Estimated by a model fitted to DFT

We ran ML-predicted HSE06 on the Zr_Al-Cu_i pair in α-Al2O3 and found that its energy gain upon Zr_Al(0) + Cu_i(-1) → Zr_Al–Cu_i(-1) is 1.66 eV.
We ran ML-predicted HSE06 on interstitial F next to interstitial N in wurtzite GaN and found that its binding energy with the Fermi level at mid-gap is 1.08 eV.
We ran ML-predicted HSE06 on a defect pair of vanadium incorporated on the C sublattice and a F interstitial defect in 4H-silicon carbide and found that its pair binding energy (vanadium_C^+ + F_i^+ -> (vanadium_C–F_i)^2+, energy cost of separating the pair) is 1.15 eV.
When the Cr interstitial immediately neighbouring Ge occupying one Al site in wurtzite AlN is calculated with ML-HSE06 (remark: shallow levels aren't counted), the ε(+4/+3) − E_V is 0.05 eV.
When Si on C's site next to interstitial F in diamond (C) is calculated with ML-predicted HSE06, the binding energy with the Fermi level at the conduction band's bottom is -0.22 eV.
When interstitial Cl immediately neighbouring the As vacancy in In0.5Ga0.5As, with In and Ga in alternate (001) planes (the real alloy is mostly random) is calculated with ML-estimated HSE06, the stabilization energy of the pair in v_As(+1) + Cl_i(-1) → v_As–Cl_i(0) is 1.4 eV.
We ran surrogate HSE06 on a complex of the Ge-on-Si substitution and Ga on the N sublattice at nearest-neighbour separation in Si2N2O (Cmc21) and found that its binding energy for E_F pinned at the conduction band's bottom is -1.73 eV.
We ran estimated HSE06 on Hf migration by the interstitial mechanism in CaF2 (Fm-3m) (fluorite-type, charge +4) and found that its rate-limiting migration barrier is 2.98 eV.
We ran estimated r2SCAN on the Re_Ti-V_Ti pair in TiC (rock-salt) and found that its migration barrier is 5.34 eV.
When a complex of Fe on the Ti site and Ga in place of one Ti atom in tetragonal SrTiO3 is calculated with ML-estimated HSE06, the reaction energy gain for Fe_Ti(-2) + Ga_Ti(-1) → Fe_Ti–Ga_Ti(-3) is -0.15 eV.
We ran ML-predicted HSE06 on a nearest-neighbor pair of an extra, interstitial O atom and Ca replacing a Hf atom in HfZrO4 (Pc) (an ordered alloy) and found that its binding energy associated with Ca_Hf(0) + O_i(+2) → Ca_Hf–O_i(+2) is 1.3 eV.
We ran estimated HSE06 on the nearest-neighbour pair of a single Cr interstitial and C occupying one O site in ferroelectric orthorhombic HfO2 (remark: shallow levels aren't counted) and found that its E(0/-1) − E_VBM is 3.86 eV.
When N at an interstitial site as a nearest neighbour of the Zn-on-O substitution in wurtzite ZnO is calculated with ML-estimated HSE06 (remark: shallow levels aren't counted), the transition level above valence band (+4/+3) is 0.08 eV.
We ran ML-predicted HSE06 on Ba on Zn's site next to Ge on Ga's site in InGaZnO4 (P2/m) (an ordered alloy) and found that its binding energy (positive if they attract) (between neutral defects) is 0.08 eV.
When the +1 state of Pd interstitial in zinc-blende GaAs is calculated with estimated HSE06, the rate-limiting migration barrier is 0.28 eV.
We ran ML-estimated HSE06 on an As_Se substitution beside Ag substituting for W in bulk 2H-WSe2 (remark: shallow levels aren't counted) and found that its (0/-1) level measured from the valence band maximum is 0.56 eV.
We ran surrogate HSE06 on interstitial H next to an extra, interstitial Li atom in rock-salt MgO (remark: shallow levels aren't counted) and found that its ε(+2/0) referenced to the valence band edge is 4.29 eV.
We ran surrogate HSE06 on Zn on Ge's site next to a vacancy of Ge in germanium (remark: shallow levels aren't counted) and found that its ε(0/-1) measured down from the conduction band edge is 0.69 eV.
We ran surrogate HSE06 on O on the N site next to an extra, interstitial Cl atom in bulk hexagonal BN and found that its energy released by the reaction O_N(+1) + Cl_i(+1) → O_N–Cl_i(+2) is -1.57 eV.
We ran ML-estimated HSE06 on the nearest-neighbour pair of a single S atom replacing O and Ta substituting for In in bixbyite In2O3 and found that its energy gain upon S_O(+2) + Ta_In(+2) → S_O–Ta_In(+4) is -1.23 eV.
When the complex formed by a Co interstitial and a vanadium interstitial in elemental silicon is calculated with ML-estimated HSE06, the binding energy (positive if they attract) (Fermi level at the valence band's top) is -0.37 eV.
We ran ML-predicted HSE06 on a complex of the Mg_Sn substitutional defect and an empty Sn lattice site at nearest-neighbour separation in rutile SnO2 (P42/mnm) (remark: shallow levels aren't counted) and found that its -1/-2 charge-state transition energy above the VBM is 1.79 eV.
When Ti at a site normally held by Mo with one Mg atom in place of a host Mo atom as its nearest neighbour in 2H-MoS2 (P63/mmc) is calculated with estimated HSE06 (remark: shallow levels aren't counted), the ε(0/-1) measured down from the conduction band edge is 1.41 eV.
When the C_O-V_O pair in rutile TiO2 is calculated with ML-predicted HSE06, the neutral binding energy is 1.63 eV.
When Cd(Sc) diffusing via V(Sc) in charge state -4 in bixbyite Sc2O3 is calculated with surrogate r2SCAN, the kinetic barrier to long-range diffusion is 2.34 eV.
When the La_Y substitutional defect and the Hf-on-Y substitution side by side in bixbyite Y2O3 is calculated with surrogate HSE06, the energy lowering upon pairing, Hf_Y(+1) + La_Y(+1) → Hf_Y–La_Y(+2) is -0.07 eV.
We ran surrogate HSE06 on a W_Zr substitution beside magnesium at a zirconium site in baddeleyite (ZrO2) (remark: shallow levels aren't counted) and found that its +2/0 level, VBM-referenced is 0.98 eV.
When the interstitial Ti atom with charge +2 in ZnSe (F-43m) (zinc-blende) is calculated with estimated r2SCAN, the rate-limiting migration barrier is 1.19 eV.
We ran surrogate HSE06 on the Cl_S-Fe_i complex in bulk 2H-WS2 (remark: shallow levels aren't counted) and found that its ε(+2/+1) above the valence band maximum is 0.34 eV.
When a nearest-neighbor pair of cadmium replacing a silicon atom and carbon substituting for silicon in beta-Si3N4 (P63/m) is calculated with ML-estimated HSE06, the charge-conserving binding energy for C_Si(0) + Cd_Si(-2) → C_Si–Cd_Si(-2) is 0.75 eV.
When S atom at an interstitial site carrying total charge 0 in orthorhombic YF3 is calculated with ML-r2SCAN, the hopping barrier for long-range diffusion is 0.59 eV.
We ran ML-HSE06 on the Hf_Be-Sc_Be complex in wurtzite BeO (remark: shallow levels aren't counted) and found that its 0/-1 charge-state transition energy above the VBM is 7.44 eV.